Estimated by a model fitted to DFT

## wurtzite GaN (P63mc), Ba on Ga's site next to F on N's site
surrogate HSE06 results
remark: shallow levels aren't counted
(+/-) thermodynamic transition level above the valence band edge: 3.01 eV